Estimates from a network trained on simulations (not simulated directly).

ML-r2SCAN predicts that Fe2MnRhN in P4/mmm has a total magnetic moment per atom of 1.860 μB/atom.

ML-r2SCAN predicts that Cu1 Ni1 Se2 in Pc, monoclinic has a θ_CW of 41 K.

ML-r2SCAN predicts that Ag1 Au2 Cu1 Sc4 in R3̄m, rhombohedral has a ν of 0.333.

ML-r2SCAN gives Co12 Cr1 Mo1 in P2₁/m, monoclinic a Debye sound velocity v_D of 3.65 km/s.